These calculated values have been blurred a little, so none is exact

InGaZnO4 (IGZO) in No. 10, F–Sn defect pair (FO–SnGa), an ordered alloy by approximate HSE06 => E_b for E_F at the VBM (positive if bound) -0.63 eV
monoclinic hafnia in No. 14, C–Mg defect pair (CO–MgHf) by approximate HSE06 => E_b for (C_O-Mg_Hf)^0 formed from C_O^+2 + Mg_Hf^-2 (positive if bound) 1.75 eV